Surrogate-model predictions

ML-predicted r²SCAN+rVV10 gives P42/nmc Nb4O5(101) on Im-3m Ta(100) a work of separation of 3.3 J/m².
ML-predicted r²SCAN+rVV10 gives tetragonal CoPt(001)/cubic CoSi(110) a work of separation of 3.9 J/m².
ML-predicted r²SCAN+rVV10 gives Sc(0001) on AlN(11−20) (wurtzite structure) (remark: this method failed its lab check) a work of separation of 2.8 J/m².
ML-predicted r²SCAN+rVV10 predicts that tetragonal YSi2(001)/orthorhombic BaPdS2(010) (remark: this method failed a lab check: work of separation) has a work of separation of 0.6 J/m².
ML-predicted r²SCAN+rVV10 predicts that hexagonal Nb2GaC(0001)/cubic LaMg(110) has a work of separation of 2.7 J/m².
ML-predicted r²SCAN+rVV10 predicts that P6222 CrSi2(10-10) on Fm-3m CaSe(100) has a work of separation of 1.3 J/m².
ML-predicted r²SCAN+rVV10 gives face-centered cubic Ag(111)/tetragonal NbAs(101) a work of separation of 1.9 J/m².
ML-predicted r²SCAN+rVV10 predicts that a film of Ir(111) on β-YF3-type YF3(010) (remark: this method failed a lab check: a work of adhesion's change between two substrates) has a work of separation of 0.4 J/m².
ML-predicted r²SCAN+rVV10 predicts that hexagonal CaAgAs(10-10)/hexagonal LaSeF(10-12) has a work of separation of 1.2 J/m².
ML-predicted r²SCAN+rVV10 gives cubic Ag2O(110)/perovskite LaLuO3(001) a work of separation of 1.5 J/m².
ML-predicted r²SCAN+rVV10 gives cubic Fe(111)/rock-salt MgO(100) (remark: this method failed a lab check: work of separation) a work of separation of 0.9 J/m².
ML-predicted r²SCAN+rVV10 predicts that bcc Nb(110)/cubic TaC(100) has a work of separation of 3.8 J/m².